Surrogate-model predictions

We ran surrogate r2SCAN+rVV10 on Zr(0001) in contact with Ta-terminated Ta₂B(001) (remark: this method has passed no lab check, and failed one on pairs that react) and found that its work of separation is 4.02 J/m².
When P42/mnm SnO2(100) on P-3m1 CaCd2Sb2(0001) is calculated with surrogate r2SCAN+rVV10, the work of separation is 0.68 J/m².
We ran surrogate r2SCAN+rVV10 on CuAlO₂(10-10) (P6₃/mmc) on top of RuP₂(101) (Pnnm) and found that its work of separation is 1.06 J/m².
When Ag₂BaGeS₄(100) (I-42m) on top of La₂O₃(0001) (P-3m1) is calculated with surrogate r2SCAN+rVV10, the work of separation is 0.67 J/m².
When Fm-3m DyH2(110) on Fm-3m Ag(111) is calculated with surrogate r2SCAN+rVV10, the work of separation is 1.62 J/m².
When Ti₅Se₄(110) (I4/m) on top of ThRh₃(110) (Pm-3m) is calculated with surrogate r2SCAN+rVV10, the work of separation is 2.7 J/m².
We ran surrogate r2SCAN+rVV10 on V₃B₂(100) (P4/mbm) on top of W(110) (Im-3m) and found that its work of separation is 5.87 J/m².
When Mo₃Te₄(01-12) (R-3) on top of Re(0001) (P6₃/mmc) is calculated with surrogate r2SCAN+rVV10, the work of separation is 1.59 J/m².